# Learned estimates of DFT results for materials that may not exist

When triclinic Ge1 Li2 O4 Rb2(0 0 1) surface (P-1) is calculated with ML-r2SCAN, the E_vac − E_VBM is 3.5 eV.
We ran ML-r2SCAN on monoclinic ordered Mg0.875Hg0.125In2Br4(1 0 -1) surface (C2/m) and found that its E_vac − E_VBM is 5.6 eV.
We ran ML-r2SCAN+rVV10 on the (011) surface of BaCaO2 (Pnma) and found that its E_vac − E_VBM is 3.1 eV.
When hexagonal Al3 As6 Sb5 Sn7(11-20) surface (P63mc) is calculated with ML-r2SCAN+rVV10, the E_vac − E_VBM is 4.9 eV.
We ran ML-r2SCAN on triclinic N2 P3 Pa1 Ra3 Si1(1 -1 0) surface (P-1) and found that its E_vac − E_VBM is 2.8 eV.
We ran ML-r2SCAN+rVV10 on orthorhombic O1 Pb1(0 1 0) surface (Pmn21) and found that its E_vac − E_VBM is 4.9 eV.
We ran ML-r2SCAN+rVV10 on tetragonal In1 O3 Sc1(0 0 1) surface (I41/amd) and found that its E_vac − E_VBM is 6.2 eV.
We ran ML-r2SCAN+U on double perovskite Tb2NiMnO6(1 1 -1) surface (remark: 4f levels left out) and found that its E_vac − E_VBM is 5.8 eV.